Surrogate-model predictions

4H-SiC, Sc-for-Si substitution adjacent to interstitial Li (Sc_Si–Li_i) | surrogate HSE06 hybrid DFT (remark: shallow levels aren't counted) | donor ionization energy (+/0): 3.02 eV